Surrogate-model predictions

Crystal; System; Functional; Charge-conserving binding energy for v_Mg(-1) + F_i(0) → v_Mg–F_i(-1) [eV]
rock-salt MgO; V_Mg vacancy next to a F atom at an interstitial site; ML-predicted HSE06; 2.58